Predictions of a model fitted to DFT

[ML-r2SCAN and r2SCAN+rVV10] KAsSe2 (space group Cc): static dielectric constant ε_0 = 7.8